Crystal; Symmetry; Theory; Shear modulus [GPa]
Ba2Ra4Ge3S12; Pnma; ML-DFT-r2SCAN; 19
Sr3Si6O9N4; P3; ML-DFT-r2SCAN; 57
WMg3O6; I-42m, No. 121; ML-r2SCAN+rVV10; 66
SnHgPdAgO4; I-4, No. 82; ML-DFT-r2SCAN; 19
Zn6Cs2S7; Cmm2, No. 35; ML-r2SCAN+rVV10; 26
anhydrite III (CaSO4); P6422, No. 181; ML-DFT-r2SCAN; 33
WO8P2; C2/m, No. 12; ML-r2SCAN+rVV10; 41
Mn7Sr8S22; Cmce, No. 64; ML-r2SCAN+U; 24
Y2PtAs2; P63mc; ML-DFT-r2SCAN; 45
Ru2Mo2Ba6Li2O17; P63/mmc, No. 194; ML-DFT-r2SCAN; 45
NiK2Te2; Pbam, No. 55; ML-r2SCAN+rVV10; 14
Ni8Y2V; C2/m; ML-DFT-r2SCAN; 58
Ga7Sr2Li; C222, No. 21; ML-DFT-r2SCAN; 36
Zn(IO3)2·H2O; P21/c; ML-DFT-r2SCAN; 20
NbCa5N5; Cm, No. 8; ML-r2SCAN+rVV10; 42
GaIr5Pt4; P4/mmm, No. 123; ML-DFT-r2SCAN; 119
Pd2NiAl; Pmma; ML-DFT-r2SCAN; 68
InHf5; P-62m, No. 189; ML-DFT-r2SCAN; 55
Zn3AsTe2; P-3m1, No. 164; ML-r2SCAN+rVV10; 16
Ca2La6Ti3GaSn4; Amm2; ML-DFT-r2SCAN; 31
BiSr4LiTe3; Pmmn, No. 59; ML-DFT-r2SCAN; 21
Mg3Mn10Ga10Si6Pb3; Cm, No. 8; ML-DFT-r2SCAN; 39
Sc2Mo7C9; P-6m2; ML-DFT-r2SCAN; 207
Mn2BaSbN; P-1, No. 2; ML-DFT-r2SCAN; 29